Estimated by a model fitted to DFT

At the surrogate HSE06 level, the 1NN complex of B on the La sublattice with substitutional Ba on the La site in rhombohedral perovskite LaAlO3 shows a binding energy (positive if they attract) (B_La(+1) + Ba_La(0) → B_La–Ba_La(+1)) of 0.86 eV.

At the surrogate HSE06 level, Hf on W's site next to N on S's site in tungstenite (WS2) [P63/mmc] shows a fixed-charge binding energy (q = -2) of -0.1 eV.